crystalline Fe3NbN4 on amorphous Al2O3 | ML-r2SCAN (remark: a learned potential made the glass; this method failed a lab check) | eWF 3.95 eV
amorphous Zn0.42W0.27Si0.23Sn0.08O1.85 | ML-r2SCAN with HSE06's shift (remark: a learned potential made the glass; this method failed a lab check) | predicted band gap energy by the Tauc method 4.26 eV